Estimated by a model fitted to DFT

Task: estimate the surrogate r²SCAN+rVV10 result for rock-salt NdTe (100) on top of CaFe2O4-type SrY₂O₄ (001) (remark: this method failed a lab check: work of separation).
Answer: ideal work of separation 0.91 J/m^2

Task: estimate the surrogate r²SCAN+rVV10 result for monoclinic Co₂Al₉ (001) on top of B2 ErMg (110).
Answer: ideal work of separation 2.72 J/m^2

Q: What does surrogate r²SCAN+rVV10 give for cubic RbH (110) on top of post-perovskite CaPtO₃ (110)?
A: The ideal work of separation is 1.44 J/m^2.

Q: What does surrogate r²SCAN+rVV10 give for cubic FeCo (110) on top of tetragonal SnO₂ (110) (remark: this method failed a lab check: work of separation)?
A: The ideal work of separation is 1.9 J/m^2.

Q: What does surrogate r²SCAN+rVV10 give for P6/mmm YCo5(10-10) on R-3c Zr3O(11-23)?
A: The ideal work of separation is 4.95 J/m^2.

Task: estimate the surrogate r²SCAN+rVV10 result for P6/mmm BaAg5(0001) on Fm-3m RbI(110) (remark: this method failed a lab check: work of separation).
Answer: ideal work of separation 0.42 J/m^2

Q: What does surrogate r²SCAN+rVV10 give for cubic Nb₃Sn (110) on top of cubic SrO (100) (remark: this method failed a lab check: work of separation)?
A: The ideal work of separation is 1.61 J/m^2.

Task: estimate the surrogate r²SCAN+rVV10 result for orthorhombic Ru₅Si₃ (110) on top of cubic AuZn (111).
Answer: ideal work of separation 3.07 J/m^2

Task: estimate the surrogate r²SCAN+rVV10 result for TiSi₂ (010) [Cmcm] on top of D022 NbGa₃ (112).
Answer: ideal work of separation 3.03 J/m^2

Q: What does surrogate r²SCAN+rVV10 give for Sc(0001) on BaO-ended BaTiO3(001) (cubic perovskite structure) (remark: this method failed a lab check: a work of adhesion's change between two substrates)?
A: The ideal work of separation is 1.35 J/m^2.

Q: What does surrogate r²SCAN+rVV10 give for rhombohedral CdCl₂ (0001) on top of trigonal GaAsO₄ (0001)?
A: The ideal work of separation is 0.35 J/m^2.

Task: estimate the surrogate r²SCAN+rVV10 result for C40 NbGe₂ (101̄1) on top of fcc Pt (111).
Answer: ideal work of separation 3.92 J/m^2